Estimates for ideal, clean interfaces

We ran ML-estimated r2SCAN+rVV10 on the monoclinic MoO2 (10-1)/tetragonal AgYTe2 (100) interface (remark: this method failed a lab check: work of separation) and found that its ideal work of separation (W_sep) is 1.04 J/m². When Cmcm Nb2B3(010) on P42/n Nb3Si(110) is calculated with ML-estimated r2SCAN+rVV10, the ideal work of separation (W_sep) is 4.4 J/m². When Fm-3m NdSe(100) on Fm-3m BaSe(100) is calculated with ML-estimated r2SCAN+rVV10 (remark: this method failed a lab check: work of separation), the ideal work of separation (W_sep) is 0.49 J/m². When the hexagonal MoTe2 (0001)/trigonal CaZn2As2 (0001) interface is calculated with ML-estimated r2SCAN+rVV10, the ideal work of separation (W_sep) is 0.41 J/m². When the tetragonal Mo3B2 (201)/orthorhombic FeSe2 (101) interface is calculated with ML-estimated r2SCAN+rVV10 (remark: this method failed a lab check: work of separation), the ideal work of separation (W_sep) is 2.07 J/m². When the hexagonal Ru (10-11)/cubic ScPt3 (111) interface is calculated with ML-estimated r2SCAN+rVV10, the ideal work of separation (W_sep) is 4.79 J/m². When P6/mmm LaCu2(10-10) on Fm-3m Li2O(111) is calculated with ML-estimated r2SCAN+rVV10 (remark: this method failed a lab check: work of separation), the ideal work of separation (W_sep) is 0.75 J/m². When the trigonal MgBr2 (0001)/rhombohedral NaScO2 (10-14) interface is calculated with ML-estimated r2SCAN+rVV10, the ideal work of separation (W_sep) is 0.23 J/m². When ZnWO4 (010) with an Os (0001) overlayer is calculated with ML-estimated r2SCAN+rVV10 (remark: this method failed a lab check: a work of adhesion's change between two substrates), the separation work is 1.25 J/m². When P63/mmc Tb(0001) on P63mc AlN(10-10) is calculated with ML-estimated r2SCAN+rVV10 (remark: this method failed a lab check: work of separation), the ideal work of separation (W_sep) is 2.53 J/m². When the orthorhombic PtGe2 (010)/orthorhombic PdGe (111) interface is calculated with ML-estimated r2SCAN+rVV10, the ideal work of separation (W_sep) is 2.06 J/m². We ran ML-estimated r2SCAN+rVV10 on Sr2TiO4 (001) with a Mg (0001) overlayer (remark: this method failed a lab check: a work of adhesion's change between two substrates) and found that its separation work is 0.78 J/m². When RuO2 (110) with a W (110) overlayer is calculated with ML-estimated r2SCAN+rVV10 (remark: this method has passed no lab check, and failed one on pairs that react), the separation work is 4.13 J/m². When the TiSi2 (010) (Cmcm)/hexagonal YSF (10-10) interface is calculated with ML-estimated r2SCAN+rVV10 (remark: this method failed a lab check: work of separation), the ideal work of separation (W_sep) is 1.1 J/m². We ran ML-estimated r2SCAN+rVV10 on the cubic Rb2Se (110)/cubic ZnSe (110) interface and found that its ideal work of separation (W_sep) is 0.59 J/m². We ran ML-estimated r2SCAN+rVV10 on Co(0001) on NaTaO3(001) (orthorhombic perovskite structure) (remark: this method failed a lab check: a work of adhesion's change between two substrates) and found that its separation work is 1.27 J/m². When P63/mmc NiSb(0001) on I4/mmm KrF2(112) is calculated with ML-estimated r2SCAN+rVV10 (remark: this method failed a lab check: work of separation), the ideal work of separation (W_sep) is 3.38 J/m². We ran ML-estimated r2SCAN+rVV10 on the tetragonal TiAl3 (112)/cubic K3OI (110) interface (remark: this method failed a lab check: work of separation) and found that its ideal work of separation (W_sep) is 0.34 J/m². We ran ML-estimated r2SCAN+rVV10 on the cubic PrMg (110)/rhombohedral LaAlO3 (11-20) interface (remark: this method failed a lab check: work of separation) and found that its ideal work of separation (W_sep) is 2.04 J/m². We ran ML-estimated r2SCAN+rVV10 on the rhombohedral PdCoO2 (01-12)/SiO2 (100) (P4_12_12) interface (remark: this method failed a lab check: work of separation) and found that its ideal work of separation (W_sep) is 1.89 J/m². When the tetragonal Ti3Ge (101)/monoclinic BiO2 (100) interface is calculated with ML-estimated r2SCAN+rVV10 (remark: this method failed a lab check: work of separation), the ideal work of separation (W_sep) is 4.28 J/m². We ran ML-estimated r2SCAN+rVV10 on the cubic Ti2C (111)/cubic Au (111) interface and found that its ideal work of separation (W_sep) is 4.22 J/m². We ran ML-estimated r2SCAN+rVV10 on the tetragonal MgTa2O6 (100)/orthorhombic SrSi6N8 (100) interface and found that its ideal work of separation (W_sep) is 3.17 J/m². We ran ML-estimated r2SCAN+rVV10 on P6/mmm HfB2(10-11) on Cmcm NbB(010) and found that its ideal work of separation (W_sep) is 4.38 J/m². We ran ML-estimated r2SCAN+rVV10 on the cubic TaIr3 (111)/cubic ZrMo2 (111) interface and found that its ideal work of separation (W_sep) is 5.9 J/m². When the orthorhombic NiSi (011)/orthorhombic Fe3C (010) interface is calculated with ML-estimated r2SCAN+rVV10, the ideal work of separation (W_sep) is 3.58 J/m². We ran ML-estimated r2SCAN+rVV10 on the orthorhombic Y4C5 (110)/cubic Rh (110) interface and found that its ideal work of separation (W_sep) is 3.48 J/m². When PbWO4 (001) with a RuAl (110) overlayer is calculated with ML-estimated r2SCAN+rVV10 (remark: this method failed a lab check: a work of adhesion's change between two substrates), the separation work is 1.13 J/m². When the cubic LaCd (111)/hexagonal ZrNi3 (0001) interface is calculated with ML-estimated r2SCAN+rVV10, the ideal work of separation (W_sep) is 3.27 J/m². When the cubic Cr (100)/tetragonal ZrO2 (001) interface is calculated with ML-estimated r2SCAN+rVV10 (remark: this method failed a lab check: work of separation), the ideal work of separation (W_sep) is 1.63 J/m². We ran ML-estimated r2SCAN+rVV10 on the hexagonal AlN (10-10)/InSe (0001) (P-6m2) interface and found that its ideal work of separation (W_sep) is 0.43 J/m². When P6/mmm NbB2(10-11) on Fm-3m LiI(110) is calculated with ML-estimated r2SCAN+rVV10 (remark: this method failed a lab check: work of separation), the ideal work of separation (W_sep) is 0.61 J/m².